About these data: all values are estimated by a machine-learned model of the named method and are neither calculated nor measured. Some random noise has been added.

At the ML-estimated r²SCAN level, the relaxed separation work (lower of the values for leaving the impurity on the film or on the substrate) for Nb(110) in contact with anti-CdI2-type Ta₂C(0001) across an interface containing 9.0 atoms of H per square nanometre (remark: not checked against measurements) is 3.95 J m⁻².
Next is the Ga(010)/B-type pentoxide-type Nb₂O₅(111) stack with a sheet density of 6.0e14 H atoms per cm² between the layers (remark: this method failed a lab check: a work of adhesion's change between two substrates), where ML-estimated r²SCAN+rVV10 puts the work of separation after relaxation at about 0.68 J m⁻².
Based on ML-estimated r²SCAN+rVV10, the work of separation after relaxation for Al(111) in contact with tugarinovite-type MoO₂(010) across an interface containing C at 0.25 monolayer coverage (remark: this method has passed no lab check, and failed one on pairs that react) is estimated at 2.57 J m⁻².
Going by ML-estimated r²SCAN+rVV10, the work of separation after relaxation for TiN(001) on FeB-type TiB(210) with an amount of C equivalent to 1/4 ML trapped beneath the film (remark: this method has passed no lab check, and failed one on pairs that react) should be 1.7 J m⁻².
The ML-estimated r²SCAN+rVV10 prediction for the interfacial work of separation (both surfaces relaxed, impurity retained by the one that binds it more strongly) of Rh(111) in contact with monoclinic tungsten trioxide-type WO₃(010) across an interface containing H at 1.8 atoms per nm² (remark: this method failed a lab check: a work of adhesion's change between two substrates) is 0.66 J m⁻².
The ML-estimated r²SCAN+rVV10 data give the interfacial work of separation for the Sn(100)/molybdenum disilicide-type WSi₂(001) stack with 1.3e15 atoms/cm² of Cl between the layers (remark: this method has passed no lab check, and failed one on pairs that react) as 1.01 J m⁻².
